Machine-learning estimates, not calculations

Compound; Method; Remark; Work of separation [J/m²]
I4/mmm La2BiO2(103) on Fddd TiGe2(111); ML-r²SCAN+rVV10; -; 1.01
Au(100) deposited on Cs₂PbCl₆(100); ML-r²SCAN+rVV10; this method failed a lab check: work of separation; 0.26
TaTe₂(20-1) deposited on HfS₂(0001); ML-r²SCAN+rVV10; this method failed a lab check: work of separation; 0.33
Au(110) deposited on LiI(100); ML-r²SCAN+rVV10; this method failed a lab check: work of separation; 0.61
Rh(001)–MoB(110) (α-MoB type) interface; ML-r²SCAN+rVV10; this method has passed no lab check, and failed one on pairs that react; 4.73
Nb(110)–CoSi₂(110) (fluorite type) interface; ML-r²SCAN+rVV10; this method has passed no lab check, and failed one on pairs that react; 4.21
Rb₂TeCl₆(100) deposited on Sr₄As₂O(001); ML-r²SCAN+rVV10; -; 0.28
Sr₃Ti₂O₇(001) deposited on BaMoO₄(001); ML-r²SCAN+rVV10; -; 0.86
P-3m1 Ti2O(10-10) on P4/mmm FeNi(001); ML-r²SCAN+rVV10; -; 5.08
Zr₃Si(110) deposited on Nb₂AlC(0001); ML-r²SCAN+rVV10; -; 4.32
LaBi(100) deposited on TbZn(110); ML-r²SCAN+rVV10; -; 1.47
Co₂AlSi₂(0001) deposited on Mg(0001); ML-r²SCAN+rVV10; -; 2.01